Task: estimate the ML-r2SCAN+rVV10 with HSE06 band edges result for Fm-3m TaC(100) on I41/amd ScPO4(110) (remark: this method failed a lab check).
Answer: p-type Schottky barrier 5.35 eV

Q: What does ML-r2SCAN+rVV10 with HSE06 band edges give for P63/mmc Ta4AlC3(0001) on C2/m Zn2V2O7(110) (remark: this method failed a lab check)?
A: The p-type Schottky barrier is 3.13 eV.

Task: estimate the ML-r2SCAN+rVV10 with HSE06 band edges result for Mg₄Ta₂O₉ (0001) contacted by Ti₂GaC (0001), lattice match 2 (remark: this method failed a lab check).
Answer: p-type Schottky barrier 5.13 eV

Task: estimate the ML-r2SCAN+rVV10 with HSE06 band edges result for silica (100) [P4₁2₁2] contacted by aluminum (100) (remark: this method failed a lab check).
Answer: p-type Schottky barrier 4.67 eV

Task: estimate the ML-r2SCAN+rVV10 with HSE06 band edges result for Pbcn V2C(010) on Pm-3m BaZrO3(100) (remark: this method failed a lab check).
Answer: p-type Schottky barrier 3.85 eV

Task: estimate the ML-r2SCAN+rVV10 with HSE06 band edges result for magnesium aluminate (110) contacted by titanium nitride (100) (remark: this method failed a lab check).
Answer: p-type Schottky barrier 4.77 eV

Task: estimate the ML-r2SCAN+rVV10 with HSE06 band edges result for ruthenium diarsenide (010) contacted by rhodium (111) (remark: this method failed a lab check).
Answer: p-type Schottky barrier 0.95 eV

Q: What does ML-r2SCAN+rVV10 with HSE06 band edges give for neodymium nitride (100) contacted by titanium trialuminide (001) (remark: this method failed a lab check; 4f levels left out)?
A: The p-type Schottky barrier is 0.96 eV.

Task: estimate the ML-r2SCAN+rVV10 with HSE06 band edges result for Ca₃SiO (001) contacted by Hf₃Al₃C₅ (0001) (remark: this method failed a lab check).
Answer: p-type Schottky barrier -0.18 eV

Q: What does ML-r2SCAN+rVV10 with HSE06 band edges give for calcium scandate (001) contacted by zirconium diboride (11-20) (remark: this method failed a lab check)?
A: The p-type Schottky barrier is 3.86 eV.

Task: estimate the ML-r2SCAN+rVV10 with HSE06 band edges result for yttrium orthoaluminate (100) contacted by TiRu (110), lattice match 2 (remark: this method failed a lab check).
Answer: p-type Schottky barrier 4.58 eV

Task: estimate the ML-r2SCAN+rVV10 with HSE06 band edges result for magnesium oxide (100) contacted by LiZn (110), lattice match 2 (remark: this method failed a lab check).
Answer: p-type Schottky barrier 3.69 eV

Task: estimate the ML-r2SCAN+rVV10 with HSE06 band edges result for indium fluoride (01-12) contacted by AuZn (110), lattice match 2 (remark: this method failed a lab check).
Answer: p-type Schottky barrier 5.47 eV

Task: estimate the ML-r2SCAN+rVV10 with HSE06 band edges result for zinc orthostannate (011) [spinel (111)] contacted by monoclinic molybdenum dioxide (10-1) (remark: this method failed a lab check).
Answer: p-type Schottky barrier 1.97 eV

Q: What does ML-r2SCAN+rVV10 with HSE06 band edges give for AlInAs₂ (100) [zincblende (110)] contacted by platinum (100) (remark: this method failed a lab check)?
A: The p-type Schottky barrier is 0.85 eV.

Q: What does ML-r2SCAN+rVV10 with HSE06 band edges give for Pm-3m Sc3InN(110) on F-43m ZnSe(110) (remark: this method failed a lab check)?
A: The p-type Schottky barrier is 1.87 eV.

Q: What does ML-r2SCAN+rVV10 with HSE06 band edges give for tetragonal barium titanate (110) contacted by trinickel phosphide (100) (remark: this method failed a lab check)?
A: The p-type Schottky barrier is 3.19 eV.

Q: What does ML-r2SCAN+rVV10 with HSE06 band edges give for lutetium pyrosilicate (110) contacted by rhenium (10-10) (remark: this method failed a lab check)?
A: The p-type Schottky barrier is 4.62 eV.

Task: estimate the ML-r2SCAN+rVV10 with HSE06 band edges result for Fm-3m ThSe(100) on Fddd InOF(100) (remark: this method failed a lab check).
Answer: p-type Schottky barrier 3.70 eV

Task: estimate the ML-r2SCAN+rVV10 with HSE06 band edges result for monoclinic zirconia (110) contacted by NiMnSb (100), lattice match 2 (remark: this method failed a lab check).
Answer: p-type Schottky barrier 3.76 eV

Task: estimate the ML-r2SCAN+rVV10 with HSE06 band edges result for copper antimony disulfide (001) contacted by copper (100) (remark: this method failed a lab check).
Answer: p-type Schottky barrier 1.06 eV

Q: What does ML-r2SCAN+rVV10 with HSE06 band edges give for cubic gallium nitride (110) contacted by lanthanum bismuthide (100) (remark: this method failed a lab check)?
A: The p-type Schottky barrier is 2.21 eV.

Q: What does ML-r2SCAN+rVV10 with HSE06 band edges give for Fddd TiSi2(010) on P63/mmc GaSe(0001) (remark: this method failed a lab check)?
A: The p-type Schottky barrier is 1.32 eV.

Q: What does ML-r2SCAN+rVV10 with HSE06 band edges give for trigonal silica (10-10) contacted by platinum (110) (remark: this method failed a lab check)?
A: The p-type Schottky barrier is 3.42 eV.

Task: estimate the ML-r2SCAN+rVV10 with HSE06 band edges result for ScAl₃N₄ (010) [wurtzite (11-20)] contacted by trinickel diselenide (11-20) (remark: this method failed a lab check).
Answer: p-type Schottky barrier 2.44 eV

Task: estimate the ML-r2SCAN+rVV10 with HSE06 band edges result for tetragonal zirconia (001) contacted by zirconium ditelluride (0001) (remark: this method failed a lab check).
Answer: p-type Schottky barrier 3.74 eV

Task: estimate the ML-r2SCAN+rVV10 with HSE06 band edges result for C2/m NbAs2(001) on I-42m Cu2ZnGeSe4(101) (remark: this method failed a lab check).
Answer: p-type Schottky barrier 0.58 eV

Q: What does ML-r2SCAN+rVV10 with HSE06 band edges give for C2/m NbTe2(10-1) on P-4m2 AlInAs2(100) [zincblende (110)] (remark: this method failed a lab check)?
A: The p-type Schottky barrier is 0.63 eV.

Task: estimate the ML-r2SCAN+rVV10 with HSE06 band edges result for silicon (111) contacted by fcc cobalt (111) (remark: this method failed a lab check).
Answer: p-type Schottky barrier 0.58 eV

Q: What does ML-r2SCAN+rVV10 with HSE06 band edges give for PZT 50/50 (110) [perovskite (100)] contacted by dicobalt silicide (001) (remark: this method failed a lab check)?
A: The p-type Schottky barrier is 2.39 eV.

Q: What does ML-r2SCAN+rVV10 with HSE06 band edges give for rhombohedral indium monoselenide (0001) contacted by dinickel germanide (101) (remark: this method failed a lab check)?
A: The p-type Schottky barrier is 1.08 eV.

Task: estimate the ML-r2SCAN+rVV10 with HSE06 band edges result for P63/mmc Ta2GaC(0001) on P63mc GaN(10-10) (remark: this method failed a lab check).
Answer: p-type Schottky barrier 2.31 eV